Estimates for ideal, clean interfaces

[ML-r2SCAN+rVV10] P63/mmc Zr(0001) on I4/m Ti4O5(001): work of separation = 3.07 J/m²